ML-DFT-HSE06 predicts that Na2LiSc3Br12 (space group Pnc2) has an estimated band-gap energy of 4.17 eV.
ML-DFT-HSE06 predicts that orthorhombic strontium peroxide (space group Pna2₁) has an ε_∞ of 2.86.